# Estimates from a network trained on simulations for materials that may not exist (not first-principles results)

## RbIO₃ (11-20)/KAuO₂ (010) junction
ML-r²SCAN+rVV10 with HSE06 band edges results
valence band offset of RbIO₃ with respect to KAuO₂: -2.01 eV

## TaAlO₄ [C222₁, no. 20]
ML-r²SCAN results
hole effective mass mp*: 2.58 m_e

## amorphous Sb83Mg17 oxynitride with 6% N
ML-r²SCAN results
remark: a learned potential made the glass
energy of formation (E_form): -1.79 eV per atom

## Zn2GeSiAs4 [I-4]
ML-r²SCAN results
hole effective mass mp*: 0.35 m_e

## Sn₂HgCaP₂ [P-3m1, no. 164]
ML-r²SCAN results
bulk modulus B: 34.4 GPa

## RaSrCa2Cd2As2P2 [P21/c]
ML-HSE06 results
optical dielectric constant: 8.7

## AlK₃P₂ [P-1, no. 2]
ML-r²SCAN+rVV10 results
hole effective mass mp*: 3.5 m_e

## La₆ON₅ [C2/m, no. 12]
ML-r²SCAN results
plasma frequency: 3.29 eV

## film of V₅Si₃ (100) on Mo₃Si (100)
ML-r²SCAN+rVV10 results
remark: this method failed a lab check
work of separation W_sep: 5.24 J m⁻²

## Sn₂RaO₃ (10-12) [P3₂, no. 145], from the bulk band edges
ML-r²SCAN results
ionisation energy: 4.19 eV

## FeMn₃S₈ [R-3m, no. 166]
ML-r²SCAN+rVV10 results
shear modulus: 21.5 GPa

## Ta₀.₄₄Al₀.₃Zr₀.₂₆O₂.₀₇ glass
ML-r²SCAN+rVV10 results
remark: a learned potential made the glass
E: 115 GPa